# Estimates from a network trained on simulations for real and hypothetical materials (not simulated directly)

Crystal; Symmetry; System; Functional; Defect formation energy [eV]
Ti₄NbMn₅; P4/mmm; neutral V_Mn, Mn-rich; ML-r²SCAN; 1.7
Tl₃Hf₄ScZn₈O₂₄; R3̄; neutral V_O, O-rich; ML-r²SCAN; -0.1